# Estimates from a network trained on simulations for possibly hypothetical materials (not calculations)

- film of trigonal SrMg2Bi2(0001) on ferroelectric orthorhombic HfO2(110): ML-r2SCAN+rVV10 with HSE06 band edges conduction offset (film less substrate) -0.67 eV
- film of rhombohedral Sr3P2O8(0001) on cubic CdTe(110): ML-r2SCAN+rVV10 with HSE06 band edges conduction offset (film less substrate) 5.27 eV